Crystal	Symmetry	Theory	Absorption of a small sphere in water (400 to 700 nm) [μm²/μm³]
Au10MgRu6Sr2Zr9	P-1, no. 2	ML-DFT-r2SCAN	13
La2Ce2ScIn	P-31m	ML-DFT-r2SCAN	15
CuMgNi2Sc8Ti2	P-6m2, no. 187	ML-DFT-r2SCAN	18
In2Mo5Pt5Rh3Ti5	P-3m1, no. 164	ML-DFT-r2SCAN	8.8